A machine-learned model estimated all of the following values to approximate the stated functional; they are not calculations or measurements. Some random noise has been added.

The ML-predicted r2SCAN prediction for the segregation energy of an interface between Sr and Si(111) containing a single B interstitial (remark: an idealized interface) is -3.84 eV.
We consider one S atom in an interstitial position at the plane of contact between PtSn4 and Si(110) (remark: an idealized interface), for which the ML-predicted r2SCAN minimum segregation energy (interface minus semiconductor interior, at the most favourable site) is -1.67 eV.
For the Gd3Si5/SiGe(110) heterointerface hosting a single Au interstitial (remark: an idealized interface), the ML-predicted r2SCAN segregation energy is about -3.7 eV.
Applied to MoIr (relaxed from COD 1523679) on SiGe(001) with B substituting for Si at the interface (remark: an idealized interface), ML-predicted r2SCAN gives the minimum segregation energy (interface minus semiconductor interior, at the most favourable site) as -0.5 eV.
With exchange and correlation described by ML-predicted r2SCAN, the segregation energy for an interface between Er5Si3 (Mn5Si3 type) and Si(001) containing a single Zn interstitial (remark: an idealized interface) is -2.42 eV.
For the energy of segregation (dopant at the optimal interface site minus dopant in the semiconductor) of Mn at an interstitial site at the interface that Si(001) forms with ScB2 (relaxed from COD 1510831) (remark: an idealized interface), ML-predicted r2SCAN yields -2.1 eV.
Property: interfacial segregation energy; system: substitutional B at the interface between NbNi3 and Si(001) (remark: an idealized interface); ML-predicted r2SCAN value: -0.44 eV.
This section concerns Fe at an interstitial site where VGe2 meets Si(001) (remark: an idealized interface), whose segregation energy (dopant energy at the best interface site minus that inside the semiconductor) in ML-predicted r2SCAN is -2.8 eV.
The value we adopt for the ML-predicted r2SCAN best-site segregation energy (interface minus semiconductor interior) of an interstitial Na atom at the SiGe(001) face beneath a layer of CaGe (CrB type) (remark: an idealized interface) is -0.8 eV.
The entry for an extra O atom between lattice sites placed at the RuO2 (rutile type)-on-Si(110) interface (remark: an idealized interface) records the ML-predicted r2SCAN segregation energy (energy change on moving the dopant from inside the semiconductor to its most stable interface site) as -1.73 eV.
System: a single C atom replacing Si at the plane of contact between Pb and Si(001) (remark: an idealized interface); functional: ML-predicted r2SCAN; interface segregation energy: -0.5 eV.
Within the ML-predicted r2SCAN approximation, the bulk-to-interface transfer energy (dopant energy at the best interface site minus that in the semiconductor) for one Al atom in an interstitial position at an interface site in the CuGa2/Ge(110) stack (remark: an idealized interface) takes the value -2.44 eV.
Applied to Nb at an interstitial site sitting between the Sn film and the Si(110) surface (remark: an idealized interface), ML-predicted r2SCAN gives the segregation energy (final minus initial energy as the dopant leaves the semiconductor interior for the best interface site) as -1.69 eV.
Here the bulk-to-interface segregation energy for an extra Al atom between lattice sites at the NbGe2 (CrSi2 type)/Si(001) interface (remark: an idealized interface) is given by ML-predicted r2SCAN as -2.0 eV.
